Estimated by a model fitted to DFT

Compound, Method, Remark, Ideal work of separation [J/m^2]
VIr3(100)/Rb2PtS2(001), surrogate r2SCAN+rVV10, this method failed a lab check: work of separation, 0.64
CoAl(110) on NiSi2(111) (fluorite structure), surrogate r2SCAN+rVV10, "this method has passed no lab check, and failed one on pairs that react", 3.11
I4/mcm Hf2Si(101) on P6/mmm AlB2(10-11), surrogate r2SCAN+rVV10, -, 3.37
Ca(111)/VIr3(111), surrogate r2SCAN+rVV10, -, 2.84
BaNb4O6(001)/FeAl3Si2(001), surrogate r2SCAN+rVV10, -, 2.27
BeS(110)/SiC2N4(110), surrogate r2SCAN+rVV10, -, 0.38
Zr9S2(001)/NiSi(001), surrogate r2SCAN+rVV10, -, 4.52
Er(0001)/Ti2O(10-10), surrogate r2SCAN+rVV10, -, 3.4
Hf(0001)/Li2CeP2(0001), surrogate r2SCAN+rVV10, this method failed a lab check: work of separation, 2.04
TiAl(101)/WC(10-10), surrogate r2SCAN+rVV10, -, 4.68
In(101)/MgF2(100) (rutile structure) stack, surrogate r2SCAN+rVV10, this method failed a lab check: a work of adhesion's change between two substrates, 0.26
CrB(021)/SrMg2Bi2(0001), surrogate r2SCAN+rVV10, this method failed a lab check: work of separation, 2.02